| compound | space group | case | method | remark | result |
|---|---|---|---|---|---|
| tetragonal ordered CdSe0.2S0.8 | I-4, no. 82 | - | ML-HSE | - | predicted band gap 2.0 eV |
| Sn4As3 on O-terminated diamond(110) | - | - | ML-r2SCAN with HSE06 band edges | this method failed a lab check | Schottky barrier height for electrons 3.5 eV |
| largely disordered CuSr/Al2O3 | - | - | ML-r²SCAN | a learned potential made the glass; this method failed a lab check | effective work function 3.2 eV |
| orthorhombic TlZnMoF6 | Imma, no. 74 | - | ML-r2SCAN+U and HSE06 | - | ε(0) 12 |
| La8CoRh2Pd | P2/m | neutral Pd vacancy, Pd-rich | ML-r²SCAN | - | energy of formation 2.1 eV |
| SrSbO2I | Cmcm | - | ML-r²SCAN | - | CBM effective mass 0.7 m_0 |
| GaAsSb (75% Sb)/Al0.5625Ga0.4375As0.625Sb0.375 (substrate: AlP(001)) | - | - | ML-HSE06 + spin-orbit coupling | this method failed a lab check | conduction band offset of Al0.5625Ga0.4375As0.625Sb0.375 with respect to GaAs0.25Sb0.75 -0.1 eV |
| amorphous Sb20Ga12As19Se49 | - | - | an ML model of a learned potential | - | mass density ρm 5.0 g/cm3 |
| Mg14ZnFeO16 | P42/mnm | - | ML-r2SCAN+U | without LO-TO splitting | highest Γ-point phonon frequency 635 1/cm |
| amorphous Ta64Si27Y9 oxynitride with 17% N | - | - | ML-HSE | a learned potential made the glass | predicted electronic band gap taking tail states into account 3.8 eV |
| Y2SnCa | P4/mmm | - | ML-r²SCAN | - | shear modulus G 31 GPa |
| CuAl–ZnS(110) interface | - | - | ML-r²SCAN | - | areal energy density of the interface 0.8 J/m2 |